Estimates, from a fitted model

# ML-estimated volume per atom [Å³]
Mn$_{2}$Na$_{9}$GeIO$_{9}$ is 15.23
Cs4SnCl6 [P4/mnc] is 37.3
Pd$_{2}$Cu$_{0.8}$Co$_{0.2}$I is 18.62
Cd$_{4}$CsP$_{3}$ is 25.6
Cs2AgBi0.69Sb0.31Br6 is 36.1
Zn0.9Mn0.1Se is 22.9
Ru$_{3}$Cu$_{2}$Co$_{2}$KO$_{12}$ [C2/c] is 11.22
Bi$_{2}$Cu$_{2}$Ga$_{2}$Se$_{3}$Cl$_{8}$ is 26.1
Eu(LiF)(FeF4)2F [P21/m] is 12.60
Mg17Al3O7 [P42/ncm] is 14.55
Ba0.68Sr0.32MoO4 [I41/a] is 15.92
La$_{3}$Te$_{13}$Rh$_{4}$ is 27.1
CaH6Br2O3 is 12.89
Ti$_{6}$H$_{8}$BrO is 9.40
Cs3YBr6 is 42.3
TmP is 21.8
HgMnSe$_{2}$O$_{6}$ is 14.83
La$_{7}$As$_{2}$BO$_{17}$ is 15.02
La$_{3}$BO$_{3}$P$_{2}$ [Pnma] is 18.34
Zn0.07Mg0.93CO3 is 9.37
Lu$_{3}$B$_{2}$O$_{6}$F$_{3}$ is 11.27
Cd$_{3}$Cl$_{2}$O$_{2}$ is 17.95
SmO$_{4}$ is 13.22
Al$_{3}$Li$_{9}$Sb$_{8}$O$_{29}$ is 10.24
RbI3 is 45.6
Gd$_{5}$La$_{3}$ is 34.5
NbErKO$_{4}$F [C2/m] is 15.09
Cd$_{2}$V$_{3}$Se$_{5}$O$_{18}$ is 13.85
Mn$_{4}$Hf$_{5}$ is 17.20
LiBaGeHO4 is 12.96
N$_{2}$Ti$_{2}$As$_{3}$O$_{12}$ is 13.62
Eu$_{2}$LaSbO$_{7}$ is 13.93